Properties predicted by machine learning (not calculations):

With ML-r2SCAN, we obtain for trigonal Ir₅Tl₃ (P-3m1) a predicted bandgap of 0.00 eV.